Task: estimate the ML-r2SCAN meta-GGA result for InAlP2(110) with a VP overlayer.
Answer: areal energy density of the interface 1.5 J/m^2

Task: estimate the ML-r2SCAN meta-GGA result for InP(100) with an α-FeSi2 overlayer.
Answer: areal energy density of the interface 1.7 J/m^2

Task: estimate the ML-r2SCAN meta-GGA result for Ta3B4 on CdS(000-1).
Answer: areal energy density of the interface 1.0 J/m^2

Task: estimate the ML-r2SCAN meta-GGA result for BeTe(001) with a PdTe2 overlayer.
Answer: areal energy density of the interface 0.7 J/m^2